Estimates, from a fitted model

# ML-estimated electron affinity EA [eV]; ML-estimated bulk modulus [GPa]
H2Se = 2.66 7.9
Te3Y2 = 3.97 39.1
Sr3Ga3P5 = 3.05 57
In0.1Al0.9N = 1.92 193
Na0.5Ag0.5Br = 3.12 27.6
SnH5CN2Cl3 = 3.41 11.2
Sr3Ge2Cl14 = 3.84 22.6
CH5N2GeBr3 = 3.46 10.6
Co2O3 = 4.36 236
P0.02Pt0.98S1.92 = 4.88 47.7
ZnPtSe3 = 4.69 53
Ho1.75Tm0.25S3 = 4.10 80
Rb5W2Br13 = 4.10 12.7
K9Ca2ZnSb5 = 1.67 18.3
Mg5Sn2Sb6 = 4.17 42.0
Bi3ICl10 = 4.44 16.4
tetragonal Ni2Hg1.92Zn0.08BaTe5 (space group I-4m2, #119) = 3.86 40.6
CH6NTeI3 = 3.82 10.0